ML-r²SCAN+rVV10 gives amorphous Si71Ti16Ca13 oxide (remark: a learned potential made the glass) a per-atom formation energy of -3.07 eV/atom.
ML-r²SCAN+rVV10 gives amorphous (B2O3)0.6(Li2O)0.218(SiO2)0.182 (remark: a learned potential made the glass) a per-atom formation energy of -2.58 eV/atom.
ML-r²SCAN+rVV10 predicts that amorphous (SiO2)0.675(P2O5)0.185(Al2O3)0.139 (remark: a learned potential made the glass) has a per-atom formation energy of -2.82 eV/atom.
ML-r²SCAN+rVV10 gives amorphous C61Si24B15 (ρ = 2.051 g/cm³) (remark: a learned potential made the glass) a per-atom formation energy of 0.48 eV/atom.
ML-r²SCAN+rVV10 gives amorphous (TiO2)0.449(ZrO2)0.427(Ta2O5)0.124 (remark: a learned potential made the glass) a per-atom formation energy of -3.37 eV/atom.
ML-r²SCAN gives amorphous Fe46Co22B17Mo15 (remark: a learned potential made the glass) a per-atom formation energy of 0.09 eV/atom.
ML-r²SCAN+rVV10 gives amorphous Al2O3–La2O3 (93 mol% Al2O3, 7 mol% La2O3) (remark: a learned potential made the glass) a per-atom formation energy of -3.28 eV/atom.
ML-r²SCAN+rVV10 predicts that amorphous Sc0.5Hf0.5O0.7N0.7 (remark: a learned potential made the glass) has a per-atom formation energy of -2.74 eV/atom.
ML-r²SCAN+rVV10 predicts that amorphous (SiO2)0.87(B2O3)0.09(Al2O3)0.023(Na2O)0.017 (remark: a learned potential made the glass) has a per-atom formation energy of -2.90 eV/atom.
ML-r²SCAN+rVV10 predicts that amorphous C83H12Si5 at 2.128 g/cm³ (remark: a learned potential made the glass) has a per-atom formation energy of 0.46 eV/atom.
ML-r²SCAN+rVV10 gives amorphous Si46As27Te27 (at.%) (remark: a learned potential made the glass) a per-atom formation energy of 0.07 eV/atom.
ML-r²SCAN+rVV10 predicts that amorphous (WO3)0.649(SiO2)0.304(La2O3)0.047 (remark: a learned potential made the glass) has a per-atom formation energy of -2.52 eV/atom.
ML-r²SCAN+rVV10 predicts that amorphous (SiO2)0.675(Y2O3)0.238(Al2O3)0.086 (remark: a learned potential made the glass) has a per-atom formation energy of -3.33 eV/atom.
ML-r²SCAN+rVV10 gives amorphous Fe67Pb33 oxide (remark: a learned potential made the glass) a per-atom formation energy of -1.79 eV/atom.
ML-r²SCAN predicts that amorphous Fe67Ni22S11 (at.%) (remark: a learned potential made the glass) has a per-atom formation energy of -0.04 eV/atom.
ML-r²SCAN+rVV10 gives amorphous (SiO2)0.936(Al2O3)0.064 (remark: a learned potential made the glass) a per-atom formation energy of -2.98 eV/atom.